Surrogate-model predictions

Task: estimate the ML-HSE06 result for the nearest-neighbour pair of O at a site normally held by C and interstitial Cl in 3C-SiC in F-43m.
Answer: charge-neutral pair binding energy 2.93 eV

Task: estimate the ML-estimated HSE06 result for the V_O defect as a nearest neighbour of interstitial N in HfO2 in Pca21 (remark: shallow levels aren't counted).
Answer: transition level above valence band (-1/-3) 5.54 eV